# Properties predicted by machine learning (not simulated directly)

| Compound | Symmetry | Functional | Absorption coefficient at 589 nm from direct transitions [per μm] |
|---|---|---|---|
| Cu$_8$Fe$_2$O$_5$(AsO$_4$)$_4$ | C2 | ML-r2SCAN+U shifted to the HSE06 gap | 0.0 |
| Li$_2$SbPS$_4$ | Cm | ML-r2SCAN shifted to the HSE06 gap | 0.2 |
| NpO$_2$I$_2$ | C2/m | ML-r2SCAN+rVV10 shifted to the HSE06 gap | 18.4 |
| LiRbGeTe$_3$ | C2/m | ML-r2SCAN+rVV10 shifted to the HSE06 gap | 9.4 |
| CaMgSc$_4$O$_8$ | R3m | ML-r2SCAN shifted to the HSE06 gap | 0.0 |
| RbFeO$_3$ | Pnma | ML-r2SCAN shifted to the HSE06 gap | 0.0 |
| Li$_3$Zr$_2$Cr$_3$PoS$_{12}$ | P2/c | ML-r2SCAN shifted to the HSE06 gap | 8.2 |
| RaCuPF | P21 | ML-r2SCAN shifted to the HSE06 gap | 21.8 |
| Na$_2$O(SeO$_4$) | Pnnm | ML-r2SCAN shifted to the HSE06 gap | 0.0 |
| Tl$_2$ThTe$_3$ | Fddd | ML-r2SCAN+rVV10 shifted to the HSE06 gap | 1.3 |
| OsC$_6$N$_4$H$_8$Cl$_4$ | P$\bar{1}$ | ML-r2SCAN+rVV10 shifted to the HSE06 gap | 0.1 |
| Na$_2$Zn$_5$S$_6$ | P$\bar{4}$m2 | ML-r2SCAN shifted to the HSE06 gap + spin-orbit coupling | 0.0 |
| La(Se$_2$O$_5$)(SeO$_4$) | Cc | ML-r2SCAN shifted to the HSE06 gap | 0.7 |
| MgHBr2 | C2/m | ML-r2SCAN+rVV10 shifted to the HSE06 gap | 0.0 |
| Sm$_2$SiO$_4$S | P2$_1$ | ML-r2SCAN shifted to the HSE06 gap | 0.0 |
| Rb2O2H2SeCl4 | I222 | ML-r2SCAN shifted to the HSE06 gap | 0.0 |